Estimated by a model fitted to DFT

crystal, symmetry, case, functional, neutral complex dissociation energy [eV]
zinc-blende SiGe, F-43m, "complex of antimony replacing a silicon atom and a F_i interstitial, an ordered alloy", ML-predicted HSE06, 1.5